1. amorphous C77H13Si10 at 2.700 g/cm³: ML-r2SCAN+rVV10 (remark: a learned potential made the glass) formation energy 0.49 eV atom⁻¹
2. B44C19N37 glass (mass density 3.137 g cm⁻³): ML-r2SCAN+rVV10 (remark: a learned potential made the glass) formation energy -0.46 eV atom⁻¹
3. Si0.74Ti0.14Na0.12O1.82 glass: ML-r2SCAN+rVV10 (remark: a learned potential made the glass) formation energy -2.97 eV atom⁻¹
4. amorphous Si61Mg17Ca13B9 oxynitride with 28% N: ML-r2SCAN+rVV10 (remark: a learned potential made the glass) formation energy -2.43 eV atom⁻¹
5. amorphous Al44Ti38Hf18 oxide: ML-r2SCAN+rVV10 (remark: a learned potential made the glass) formation energy -3.35 eV atom⁻¹
6. amorphous Zn36Si7Se57: ML-r2SCAN+rVV10 (remark: a learned potential made the glass) formation energy -0.59 eV atom⁻¹
7. amorphous C96B4 at 2.987 g/cm³: ML-r2SCAN+rVV10 (remark: a learned potential made the glass) formation energy 0.57 eV atom⁻¹
8. amorphous Si90B5Zr5 oxynitride with 63% N: ML-r2SCAN+rVV10 (remark: a learned potential made the glass) formation energy -1.69 eV atom⁻¹
9. amorphous germanium tungsten silicon lanthanum oxide (W/(Ge+W+Si+La) = 0.16, La/(Ge+W+Si+La) = 0.12, Si/(Ge+W+Si+La) = 0.11): ML-r2SCAN+rVV10 (remark: a learned potential made the glass) formation energy -2.15 eV atom⁻¹
10. amorphous Ga11S60Te29: ML-r2SCAN+rVV10 (remark: a learned potential made the glass) formation energy -0.09 eV atom⁻¹
11. Bi0.62In0.38O1.5 glass: ML-r2SCAN+rVV10 (remark: a learned potential made the glass) formation energy -1.48 eV atom⁻¹
12. AlSiOxNy glass (Al:Si = 54:46, O:N = 85:15): ML-r2SCAN+rVV10 (remark: a learned potential made the glass) formation energy -2.75 eV atom⁻¹
13. AlSiBOxNy glass (Al:Si:B = 43:35:22, O:N = 50:50): ML-r2SCAN+rVV10 (remark: a learned potential made the glass) formation energy -1.99 eV atom⁻¹
14. B0.55Te0.27Al0.18O1.635 glass: ML-r2SCAN+rVV10 (remark: a learned potential made the glass) formation energy -2.19 eV atom⁻¹
15. Ga38Se14Si12Te36 glass: ML-r2SCAN+rVV10 (remark: a learned potential made the glass) formation energy -0.28 eV atom⁻¹
16. Sn0.69Ga0.14Hf0.1Si0.07O1.93 glass: ML-r2SCAN+rVV10 (remark: a learned potential made the glass) formation energy -2.04 eV atom⁻¹